Every entry in this file is a machine-learned estimate of what the listed functional would return, not a calculated or measured result. Some random noise has been added.

Question: For YTaO4(010) (M′-fergusonite structure) covered first with 8.4 atoms of S per square nanometre and then with Pd(001) (remark: this method failed a lab check: a work of adhesion's change between two substrates), what is the relaxed separation work in ML-r2SCAN+rVV10? Answer: 0.37 J/m².
As for the Ni_Si substitutional defect paired with substitutional Ag on the Ge site at nearest-neighbour distance in SiGe (F-43m), the pair binding energy (energy of the isolated neutral defects minus that of the neutral pair) with ML-HSE06 comes out at about 0.62 eV.
ML-HSE06 | a complex of Na substituting for Al and the Bi_Al substitutional defect at nearest-neighbour separation in α-Al2O3 | pair dissociation energy (energy needed to split the neutral pair into isolated neutral defects) | 5.85 eV
At the ML-HSE06 level, the complex binding energy (sum of the two neutral formation energies minus that of the neutral pair) for Cl on the O sublattice in the first coordination shell of the F interstitial in rutile GeO2 is 3.0 eV.
Within the ML-r2SCAN+rVV10 approximation, the work of separation after relaxation for an overlayer of In(101) on LiF(001) (rock salt structure) with F at 0.83 monolayer coverage at the buried interface (remark: this method failed a lab check: a work of adhesion's change between two substrates) takes the value 0.35 J/m².
The ML-r2SCAN value of the separation energy per unit area (after relaxation, impurity kept on the side that minimizes the energy) for the Pt(111)/Ga-ended Ti2GaC(0001) (211 MAX structure) junction incorporating 14.1 P atoms per square nanometre (remark: not checked against measurements) is about 0.8 J/m2.
For reference, the ML-r2SCAN segregation energy (final minus initial energy as the dopant leaves the semiconductor interior for the best interface site) for substitutional Sn at the interface that Ge(111) forms with Zr (hcp) (remark: an idealized interface) is -0.3 eV.
With ML-r2SCAN, the work of separation for Ga(010) in contact with wurtzite-type BeO(11-20) across an interface containing an amount of B equivalent to 1.12 ML (remark: not checked against measurements) is 0.2 J/m2.
As for the Te-on-Si substitution at the Pb/Si(110) interface (remark: an idealized interface), the interface segregation energy (lowest-energy interface site minus semiconductor bulk site) with ML-r2SCAN comes out at about -3.0 eV.
